Task: estimate the ML-r²SCAN+rVV10 with HSE06 band edges result for interstitial Te in Cd8Te6P2S9 (P-43m) (remark: further charges may be stable).
Answer: (0/+) thermodynamic transition level above the valence band edge 0.64 eV

Task: estimate the ML-r²SCAN with HSE06 band edges result for a copper-for-yttrium substitution (Cu_Y) in Cs3Y(PO4)2 (P21) (remark: further charges may be stable).
Answer: (0/+) thermodynamic transition level above the valence band edge 0.94 eV